Estimated by a model fitted to DFT

We ran surrogate r2SCAN+rVV10 on a film of LiF(100) on BiOBr(001) and found that its work of separation per unit area is 0.22 J/m^2.
When a film of Ir2Si(001) on PtSe2(0001) is calculated with surrogate r2SCAN+rVV10, the work of separation per unit area is 1.2 J/m^2.